Al8GaC4 (31-1) in C2/m by ML-r2SCAN+rVV10 → surface energy 1.46 J/m^2
NiTe2/monolayer SnSe2 by ML-r2SCAN+rVV10 with HSE06 band edges (remark: this method failed a lab check) → electron injection barrier 0.16 eV
YIn23Al8P32 (001) in P-42m, from the bulk band edges by ML-r2SCAN+rVV10 → ionization energy 4.97 eV
C8H12Cl2O4 in P2_1/c, Vac_{H} defect by ML-r2SCAN+rVV10 with HSE06 band edges (remark: further charges may be stable) → ε(0/−1) − Ev 3.20 eV
Lu2Mg3Pb3 in P6_3/mcm by ML-r2SCAN meta-GGA → unscreened plasma frequency 2.37 eV
CaIn2SnN4 in I-42m by ML-r2SCAN meta-GGA → predicted bandgap energy 0.74 eV
Zn2Fe6Si3Ge in Pnma by ML-r2SCAN meta-GGA → shear modulus of elasticity 77 GPa
P63/mmc Ta2AlC(0001) on Pm-3m CsPbF3(100) by ML-r2SCAN+rVV10 (remark: this method failed a lab check) → work of separation 1.63 J/m^2
Zn4SeTe3 in P-43m, Te vacancy hopping, ion charge: -2, path: the easiest by ML-r2SCAN on a learned potential's paths → E_mig 1.66 eV
amorphous Al13Te56Se31 by ML-r2SCAN+rVV10 (remark: a learned potential made the glass) → Young modulus 20.2 GPa
LiHg2AlTe4 in P222_1, temperature: 300 by ML-r2SCAN meta-GGA → directionally averaged lattice thermal conductivity κl at 300 K for a monoisotopic composition (Peierls–Boltzmann equation, r2SCAN) 0.57 W/(m K)
Cs4SeS (111) in Fm-3m, from the bulk band edges by ML-HSE06 hybrid DFT → ionization energy 3.01 eV